Estimated by a model fitted to DFT

β-Ga2O3, V_Ga-O_i complex
functional: ML-estimated HSE06
remark: shallow levels aren't counted
transition level above valence band (+2/+1): 1.04 eV

rock-salt MgO, potassium in place of one magnesium atom beside beryllium on the magnesium site
functional: ML-predicted HSE06
remark: shallow levels aren't counted
+2/+1 level, VBM-referenced: 0.04 eV

wurtzite GaN (P63mc), As on N's site next to K on Ga's site
functional: ML-predicted HSE06
remark: shallow levels aren't counted
ε(-1/-2) referenced to the valence band edge: 2.01 eV

3C-SiC, B occupying one C site next to a single Ba atom replacing Si
functional: surrogate HSE06
remark: shallow levels aren't counted
transition level above valence band (-1/-2): 2.15 eV

rutile SnO2 (P42/mnm), nearest-neighbor pair of Si substituting for Sn and Ca replacing a Sn atom
functional: surrogate HSE06
remark: shallow levels aren't counted
energy of the +1/0 transition above the valence band top: 0.61 eV

C-type Sc2O3, nearest-neighbor pair of an extra, interstitial H atom and an extra, interstitial Co atom
functional: estimated HSE06
remark: shallow levels aren't counted
ε(+3/+2) referenced to the valence band edge: 2.4 eV

HfSiO4 (I41/amd), Mg_Si substitution paired with a Sr atom occupying a Hf site
functional: estimated HSE06
remark: shallow levels aren't counted
thermodynamic 0/-2 level above the valence band: 1.41 eV

monoclinic ZrO2, I_O-V_O pair
functional: ML-HSE06
remark: shallow levels aren't counted
transition level above valence band (-1/-2): 5.09 eV

m-HfO2, nearest-neighbour configuration of one K atom in place of a host Hf atom and a single Se atom replacing O
functional: ML-HSE06
remark: shallow levels aren't counted
transition level above valence band (+1/-1): 2.29 eV

2H-AlN, nearest-neighbor pair of substitutional oxygen on the nitrogen sublattice and manganese replacing an aluminum atom
functional: ML-predicted HSE06
remark: shallow levels aren't counted
location of ε(+1/0) above the valence band edge: 1.54 eV

alpha-quartz SiO2, P_Si substitution paired with Se at an O site
functional: surrogate HSE06
remark: shallow levels aren't counted
transition level above valence band (+2/+1): 0.11 eV

bixbyite In2O3 (Ia-3), Nb replacing an In atom beside N in place of one O atom
functional: estimated HSE06
remark: shallow levels aren't counted
transition level for +5/+3 relative to the VBM: 0.67 eV